## amorphous Hf0.9P0.1O2.05 on Si3Ge
ML-r2SCAN with hybrid band edges results
remark: a learned potential made the glass; this method failed a lab check
conduction-band offset ΔEc (Hf0.9P0.1O2.05 relative to Si3Ge): 2.01 eV